# Machine-learning estimates for known or invented materials (not calculations)

At the ML-r²SCAN+U level, Mg3Ge2O7 in P21/m, #11 shows an average electron effective mass of 0.40 mₑ.
At the ML-HSE06 with spin-orbit coupling where it matters, over all directions level, Cd2SnP2Se in I-4m2, #119 (carriers: electrons) shows an average electron effective mass of 0.086 mₑ.
At the ML-r²SCAN+rVV10 level, Ba2Sc6BCl17 in I4/m, #87 shows an average electron effective mass of 5.4 mₑ.
At the ML-r²SCAN+rVV10 level, GeBr4 in I-43m shows an average electron effective mass of 0.78 mₑ.